Predictions of a model fitted to DFT for known or invented materials:

Crystal & Space group & Theory & Elastic stiffness C13 [GPa] \\
\hline
Au4Ru2Cu4Al7Mn & I4/mcm, #140 & ML-r2SCAN meta-GGA & 111 \\